Formula, Space group, System, Method, Frequency below which heat is carried (90%) [cm-1]
Ag2SbIrO4, P-3m1, at 300 K, ML-DFT-r2SCAN, 189
Na2RuF6, "P42/mnm, No. 136", at a temperature of 300 K, ML-DFT-r2SCAN, 166
Nd2TiO5, "Pnma, No. 62", at a temperature of 300 K, ML-DFT-r2SCAN, 162
IrYSbO6, "P42nm, No. 102", at a temperature of 300 K, ML-DFT-r2SCAN, 166
BaW2TeO9, "P21, No. 4", at a temperature of 300 K, ML-DFT-r2SCAN, 263
KLi2VS4, "Ama2, No. 40", at a temperature of 300 K, ML-DFT-r2SCAN, 215
TlCuPu2S4, "Cmcm, No. 63", at a temperature of 300 K, ML-r²SCAN+rVV10, 96
AgTlHgGeSe4, "I-4, No. 82", at a temperature of 300 K, ML-r²SCAN+rVV10, 101
C14H15BrO, P21, at 300 K, ML-DFT-r2SCAN, 102
Zn2GaCr3Se8, R-3m, at 300 K, ML-r²SCAN+rVV10, 106
BaDyAgO3, "Cmcm, No. 63", at a temperature of 300 K, ML-r²SCAN+rVV10, 195
Y2MgCoO6, "P21/c, No. 14", at a temperature of 300 K, ML-r²SCAN+U, 197
Li2HfSe2S, "Immm, No. 71", at a temperature of 300 K, ML-DFT-r2SCAN, 139
Li3Sc(BO3)2, "P21/c, No. 14", at a temperature of 300 K, ML-DFT-r2SCAN, 199
MgCN2, "I-42d, No. 122", at a temperature of 300 K, ML-DFT-r2SCAN, 200
CaAl2(P2O7)2, P-1, at 300 K, ML-DFT-r2SCAN, 390
Ag2MgZrTe3S, "Cm, No. 8", at a temperature of 300 K, ML-r²SCAN+rVV10, 70.2
Fr3Tb2H9, "R-3c, No. 167", at a temperature of 300 K, ML-r²SCAN+rVV10, 79
Cd4TeS3, "Pmn21, No. 31", at a temperature of 300 K, ML-r²SCAN+rVV10, 65.6
Mg2MoO4, "P-1, No. 2", at a temperature of 300 K, ML-DFT-r2SCAN, 226
Ba7SrRh16O48, C2/m, at 300 K, ML-DFT-r2SCAN, 175
KGaSi3Ge, "P21/m, No. 11", at a temperature of 300 K, ML-DFT-r2SCAN, 163
SrAsSb, C2, at 300 K, ML-DFT-r2SCAN, 86
Sr3ZnNb2O9, "P-3m1, No. 164", at a temperature of 300 K, ML-DFT-r2SCAN, 372